Machine-learning estimates, not calculations

C in Fd-3m, K on C's site next to interstitial C
functional: ML-estimated HSE06
remark: shallow levels aren't counted
transition level above valence band (+1/0): 1.91 eV

cubic Y2O3 in Ia-3, B_Y-H_i complex
functional: estimated HSE06
remark: shallow levels aren't counted
(+2/+1) level measured from the valence band maximum: 0.62 eV

wurtzite AlN in P63mc, silicon replacing an aluminum atom beside carbon substituting for aluminum
functional: ML-predicted HSE06
remark: shallow levels aren't counted
+2/+1 charge-state transition energy above the VBM: 3.39 eV

orthorhombic Si2N2O, complex of P in place of one Si atom and an Y atom occupying a Si site
functional: estimated HSE06
remark: shallow levels aren't counted
transition level above valence band (0/-2): 5.24 eV

hexagonal GaN, C on Ga's site next to interstitial Cr
functional: ML-estimated HSE06
remark: shallow levels aren't counted
position of the +2/+1 level above the VBM: 1.81 eV

cubic Sc2O3 in Ia-3, Be at an interstitial site and N occupying one O site side by side
functional: ML-HSE06
remark: shallow levels aren't counted
position of the +6/+4 level above the VBM: 0.98 eV

α-quartz SiO2, H at an interstitial site directly beside one Na atom in an interstitial position
functional: ML-HSE06
remark: shallow levels aren't counted
thermodynamic charge transition level (+2/0) from the valence band: 3.68 eV

zinc-blende SiGe in F-43m, As_Si-Ca_Ge pair, an ordered alloy
functional: surrogate HSE06
remark: shallow levels aren't counted
energy of the +1/0 transition above the valence band top: 0.18 eV

rutile TiO2, complex of the Te-on-O substitution and Mg at a site normally held by Ti at nearest-neighbour separation
functional: ML-predicted HSE06
remark: shallow levels aren't counted
+4/+2 ionization level above the VBM: 0.95 eV

m-ZrO2, substitutional S on the O sublattice beside Al replacing a Zr atom
functional: surrogate HSE06
remark: shallow levels aren't counted
transition level above valence band (+3/+1): 2.03 eV

ZB GaAs, complex of substitutional Fe on the Ga site and a vacant Ga site at nearest-neighbour separation
functional: ML-estimated HSE06
remark: shallow levels aren't counted
thermodynamic -1/-2 level above the valence band: 0.49 eV

cubic In2O3, O at a site normally held by In immediately neighbouring a single Ca atom replacing In
functional: estimated HSE06
remark: shallow levels aren't counted
ε(+2/+1) above the valence band maximum: 0.36 eV

α-Al2O3, Si at a site normally held by Al and the Nb-on-Al substitution side by side
functional: ML-estimated HSE06
remark: shallow levels aren't counted
ε(+2/+1) − E_V: 4.59 eV

beta-N$_4$Si$_3$ in P6$_3$/m, nitrogen vacancy complexed with an interstitial vanadium atom
functional: ML-hybrid DFT (HSE06)
remark: shallow levels aren't counted
acceptor level (0/-) above E$_v$: 3.9 eV

4H-SiC, nearest-neighbor pair of interstitial Li and an As_Si substitution
functional: ML-HSE06
remark: shallow levels aren't counted
ε(+2/0) above the valence band maximum: 2.41 eV

A-La2O3, 1NN complex of the Zn_La substitutional defect with the Cl_O substitutional defect
functional: surrogate HSE06
remark: shallow levels aren't counted
+2/0 level, VBM-referenced: 0.78 eV

diamond cubic Si in Fd-3m, substitutional S on the Si site as a nearest neighbour of a single Fe interstitial
functional: surrogate HSE06
remark: shallow levels aren't counted
thermodynamic +1/0 level above the valence band: 0.68 eV

h-BN in P63/mmc, F on N's site next to Sn on B's site
functional: surrogate HSE06
remark: shallow levels aren't counted
transition level above valence band (0/-1): 3.99 eV

wurtzite BeO, Si in place of one Be atom next to interstitial Li
functional: estimated HSE06
remark: shallow levels aren't counted
transition level above valence band (+3/+1): 5.31 eV

HfSiO4 in I41/amd, P_Si-Ta_Hf complex
functional: ML-estimated HSE06
remark: shallow levels aren't counted
+1/0 level, VBM-referenced: 5.25 eV

wurtzite ZnO in P63mc, V_Zn defect and the K_Zn substitutional defect side by side
functional: ML-estimated HSE06
remark: shallow levels aren't counted
ε(0/-1) − E_V: 0.97 eV

zinc-blende AlAs in F-43m, Be_Al-N_i complex
functional: estimated HSE06
remark: shallow levels aren't counted
ε(-1/-2) referenced to the valence band edge: 1.51 eV

monoclinic Ga2O3, Zn substituting for Ga paired with a single Mn interstitial at nearest-neighbour distance
functional: ML-estimated HSE06
remark: shallow levels aren't counted
E(+1/0) − E_VBM: 3.15 eV

zinc-blende InP, Si_In-C_i complex
functional: ML-predicted HSE06
remark: shallow levels aren't counted
thermodynamic charge transition level (+1/0) from the valence band: 0.88 eV

HfZrO4 in Pc, Li_Hf-W_Zr complex, an ordered alloy
functional: surrogate HSE06
remark: shallow levels aren't counted
transition level above valence band (+1/-1): 1.26 eV

2H-MoS2, Si-on-Mo substitution next to Al on the Mo sublattice
functional: ML-estimated HSE06
remark: shallow levels aren't counted
transition level for -2/-3 relative to the VBM: 0.88 eV

InGaZnO4 in P2/m, complex of Si on the In site and a Fe interstitial, an ordered alloy
functional: ML-estimated HSE06
remark: shallow levels aren't counted
+3/+2 level relative to the VBM: 1.46 eV

monoclinic HfO2 in P21/c, first-neighbour pair formed by an interstitial C atom and the Be_Hf substitutional defect
functional: ML-estimated HSE06
remark: shallow levels aren't counted
position of the -2/-4 level above the VBM: 4.54 eV

germanium, substitutional gallium on the germanium sublattice paired with magnesium substituting for germanium
functional: surrogate HSE06
remark: shallow levels aren't counted
location of ε(-1/-2) above the valence band edge: 0.27 eV

bulk 2H-WS2, first-neighbour pair formed by the Na-on-W substitution and Na occupying one W site
functional: ML-estimated HSE06
remark: shallow levels aren't counted
transition level above valence band (-1/-2): 0.36 eV

argutite (GeO2), nearest-neighbour pair of F occupying one O site and a single Se atom replacing O
functional: estimated HSE06
remark: shallow levels aren't counted
transition level for +3/+2 relative to the VBM: 0.45 eV

rutile SnO2 in P42/mnm, Lu at a Sn site next to interstitial Cr
functional: ML-estimated HSE06
remark: shallow levels aren't counted
+1/0 level, VBM-referenced: 2.76 eV